Estimated by a model fitted to DFT

Within surrogate r2SCAN, W migration by the interstitial mechanism in YOF (R-3m) (rhombohedral, charge +3) is found to have a migration barrier of 2.14 eV.
Within estimated HSE06, Se substituting O and migrating via a O vacancy in the +2 charge state in TiO2 (anatase) is found to have a migration barrier of 2.19 eV.
N migration by the interstitial mechanism in SiC (P63mc) (4H, charge +2) was studied in surrogate r2SCAN, where its migration barrier equals 1.85 eV.
The interstitial Be atom with charge +2 in bixbyite Sc2O3 was studied in ML-predicted HSE06, where its migration barrier equals 1.9 eV.
Within estimated HSE06, vanadium diffusing interstitially in ZrO₂ (P2₁/c) (monoclinic, charge state +5) is found to have a migration barrier of 1.98 eV.
Within estimated r2SCAN, O-site Se with an adjacent O vacancy with charge 0 in wurtzite BeO is found to have a rate-limiting migration barrier of 5.06 eV.
Within ML-estimated HSE06, interstitially diffusing As carrying total charge +3 in rhombohedral LiTaO3 is found to have a migration barrier of 1.86 eV.
The +2 state of interstitially diffusing Te in GaN (wurtzite) was studied in ML-predicted r2SCAN, where its rate-limiting migration barrier equals 1.19 eV.
Within ML-estimated HSE06, the Al interstitial carrying total charge 0 in bulk hexagonal BN is found to have a migration barrier of 0.37 eV.
F migration by the vacancy mechanism in CoSi2 (Fm-3m) (fluorite-type, on Co's site, paired with a vacancy of Co) was studied in surrogate r2SCAN, where its rate-limiting migration barrier equals 3.27 eV.
Within surrogate r2SCAN, Si_i^+2 in Al2O3 (C2/m) (θ-phase) is found to have a migration barrier of 0.94 eV.
Within ML-estimated HSE06, Co(i) in charge state +1 in zinc-blende ZnTe is found to have a migration barrier of 0.49 eV.
As on interstitial sites carrying total charge +2 in zinc-blende ZnSe was studied in surrogate r2SCAN, where its activation energy for migration equals 0.65 eV.
Ge interstitial in charge state 0 in zinc-blende BAs was studied in ML-r2SCAN, where its hopping barrier for long-range diffusion equals 1.36 eV.
Cl on the P site paired with a P vacancy in the -1 charge state in InP (zinc-blende) was studied in estimated r2SCAN, where its migration barrier equals 2.21 eV.
Within surrogate HSE06, interstitial palladium diffusion in ZnS (F-43m) (zinc-blende, charge +1) is found to have a migration energy of 0.32 eV.
Within ML-predicted r2SCAN, mobile interstitial Ni in the +1 charge state in Ge (diamond-cubic) is found to have a migration barrier of 0.14 eV.
Within ML-estimated r2SCAN, N_O bound to a nearest-neighbour O vacancy with charge 0 in HfO2 (Pca21) (polar orthorhombic) is found to have a migration barrier of 1.86 eV.
Within ML-predicted r2SCAN, Pd atom at an interstitial site in charge state +1 in AlN (wurtzite) is found to have a rate-limiting migration barrier of 0.95 eV.
Within ML-r2SCAN, Br_C–V_C pair [+1] in C (Fd-3m) (diamond-cubic) is found to have a rate-limiting migration barrier of 9.23 eV.
Within estimated r2SCAN, vacancy-mediated Cl_O (V_O partner), q = +1 in ZrSiO4 (I41/amd) (zircon-type) is found to have a migration barrier of 4.14 eV.